# ML estimates for real and hypothetical materials (not first-principles results)

We ran ML-r²SCAN on Si0.55La0.45O1.55N0.15 glass (remark: a learned potential made the glass) and found that its formation energy is -3.1 eV/atom.
We ran ML-r²SCAN on Si0.55Al0.36Y0.09O0.89N0.59 glass (remark: a learned potential made the glass) and found that its formation energy is -2.3 eV/atom.
We ran ML-r2SCAN+D3 on As40Te28Se17Ga15 glass (remark: a learned potential made the glass) and found that its formation energy is -0.1 eV/atom.
When amorphous Al56As44 oxynitride with 36% N is calculated with ML-r²SCAN (remark: a learned potential made the glass), the formation energy is -2.0 eV/atom.
When TiO2-SiO2-La2O3 glass (38.4 mol% SiO2 and 13 mol% La2O3, balance TiO2) is calculated with ML-r²SCAN (remark: a learned potential made the glass), the formation energy is -3.2 eV/atom.
We ran ML-r²SCAN on MgO-doped SiO2 glass (7 mol% MgO) (remark: a learned potential made the glass) and found that its formation energy is -2.9 eV/atom.
We ran ML-r2SCAN+D3 on S29Te28Ge24Sb19 glass (remark: a learned potential made the glass) and found that its formation energy is -0.1 eV/atom.
We ran ML-r2SCAN+D3 on amorphous Ge47Te53 (remark: a learned potential made the glass) and found that its formation energy is 0.1 eV/atom.
We ran ML-r²SCAN on amorphous Ti54Sb37Sc9 oxide (remark: a learned potential made the glass) and found that its formation energy is -2.5 eV/atom.
When Ge49Te30Se21 glass is calculated with ML-r2SCAN+D3 (remark: a learned potential made the glass), the formation energy is 0.0 eV/atom.
When Se52S34Ga14 glass is calculated with ML-r2SCAN+D3 (remark: a learned potential made the glass), the formation energy is -0.1 eV/atom.
We ran ML-r2SCAN+D3 on S80Si15Ga5 glass (remark: a learned potential made the glass) and found that its formation energy is -0.3 eV/atom.
We ran ML-r²SCAN on SrO-SiO2-Al2O3 glass (38 mol% SiO2 and 11.7 mol% Al2O3, balance SrO) (remark: a learned potential made the glass) and found that its formation energy is -3.2 eV/atom.
We ran ML-r2SCAN+D3 on Te40Ge21S20Si19 glass (remark: a learned potential made the glass) and found that its formation energy is -0.1 eV/atom.
We ran ML-r²SCAN on amorphous Ge43Y26Ti20Al11 oxide (remark: a learned potential made the glass) and found that its formation energy is -2.8 eV/atom.
When Te51Ge26Se23 glass is calculated with ML-r2SCAN+D3 (remark: a learned potential made the glass), the formation energy is 0.0 eV/atom.
We ran ML-r2SCAN+D3 on Ge63Ga26Te11 glass (remark: a learned potential made the glass) and found that its formation energy is -0.2 eV/atom.
We ran ML-r2SCAN+D3 on amorphous As17Ge17Si15Te40S11 (remark: a learned potential made the glass) and found that its formation energy is 0.0 eV/atom.
When amorphous Si12Ge14Sb3S71 is calculated with ML-r2SCAN+D3 (remark: a learned potential made the glass), the formation energy is -0.3 eV/atom.
When amorphous In64As36 oxide is calculated with ML-r²SCAN (remark: a learned potential made the glass), the formation energy is -2.0 eV/atom.
We ran ML-r2SCAN+D3 on amorphous Si28Ga14Ge8Te50 (remark: a learned potential made the glass) and found that its formation energy is 0.0 eV/atom.
When Ga31Se27S22Ge20 glass is calculated with ML-r2SCAN+D3 (remark: a learned potential made the glass), the formation energy is -0.4 eV/atom.
When Al2O3-SiO2-La2O3 glass (37.3 mol% Al2O3 and 11.9 mol% La2O3, balance SiO2) is calculated with ML-r²SCAN (remark: a learned potential made the glass), the formation energy is -3.2 eV/atom.
When Se51Ge33Te16 glass is calculated with ML-r2SCAN+D3 (remark: a learned potential made the glass), the formation energy is -0.1 eV/atom.